Estimates for ideal, clean interfaces

Q: What does ML-estimated r2SCAN+rVV10 give for a film of RuO2 (100) on PtCoO2 (0001)?
A: The work of interfacial separation is 3.51 J/m^2.

Task: estimate the ML-estimated r2SCAN+rVV10 result for a film of ScB12 (110) on BaSnO3 (110) (remark: this method failed a lab check: work of separation).
Answer: work of interfacial separation 3.21 J/m^2

Q: What does ML-estimated r2SCAN+rVV10 give for a film of bcc W (100) on Ir2P (100)?
A: The work of interfacial separation is 6.42 J/m^2.

Q: What does ML-estimated r2SCAN+rVV10 give for a film of TiRe (111) on NiSi2 (111)?
A: The work of interfacial separation is 4.57 J/m^2.